Approximate values: calculated results with some random noise added.

The predicted work of separation for tetragonal MnIr(112)/cubic SrPd2(110), using approximate r2SCAN+rVV10, is 3.84 J/m².
In the approximate r2SCAN+rVV10 description of P4mm BaTiO3(100) on P-43m Cu3VSe4(100), the work of separation is 1.54 J/m².
According to approximate r2SCAN+rVV10, the work of separation for orthorhombic TaNi3(100)/cubic AlAs(110) (remark: this method failed a lab check: work of separation) equals 2.28 J/m².
Approximate r2SCAN+rVV10 predicts the work of separation for tetragonal TiSb2(110)/α-SnWO4(010) (remark: this method failed a lab check: work of separation) to be about 0.62 J/m².
In the case of tetragonal Pd4S(110)/orthorhombic PbO(100) (remark: this method failed a lab check: work of separation), the work of separation from approximate r2SCAN+rVV10 is 0.70 J/m².
For TiAl(101) on La2SiO5(−101) (X1 oxyorthosilicate structure) (remark: this method failed its lab check), we find the approximate r2SCAN+rVV10 work of separation to be 0.80 J/m².
Approximate r2SCAN+rVV10 predicts the work of separation for MAX-phase Ti2AlN(0001)/orthorhombic Rb2S3(010) (remark: this method failed a lab check: work of separation) to be about 3.65 J/m².
